compound  functional  remark  energy of formation [eV atom⁻¹]
non-crystalline silicon strontium oxide (Sr/(Si+Sr) = 0.32)  ML-DFT-r2SCAN  a learned potential made the glass  -3.06
non-crystalline scandium silicon magnesium oxide (Si/(Sc+Si+Mg) = 0.34, Mg/(Sc+Si+Mg) = 0.13)  ML-DFT-r2SCAN  a learned potential made the glass  -3.31
amorphous Si51La44Y5 oxide  ML-DFT-r2SCAN  a learned potential made the glass  -3.36
non-crystalline silicon aluminum tantalum yttrium oxide (Al/(Si+Al+Ta+Y) = 0.3, Ta/(Si+Al+Ta+Y) = 0.13, Y/(Si+Al+Ta+Y) = 0.12)  ML-DFT-r2SCAN  a learned potential made the glass  -3.07
amorphous Al79Ta11Y10 oxide  ML-DFT-r2SCAN  a learned potential made the glass  -3.17
non-crystalline GaScON (22.7 at.% Ga, 17.9 at.% Sc, 56.4 at.% O and 3 at.% N)  ML-DFT-r2SCAN  a learned potential made the glass  -2.72
non-crystalline silicon tantalum aluminum oxide (Ta/(Si+Ta+Al) = 0.41, Al/(Si+Ta+Al) = 0.04)  ML-DFT-r2SCAN  a learned potential made the glass  -2.94
non-crystalline Te-Sb-Ge (22 at.% Sb and 9 at.% Ge, balance Te)  ML-r2SCAN+D3  a learned potential made the glass  0.03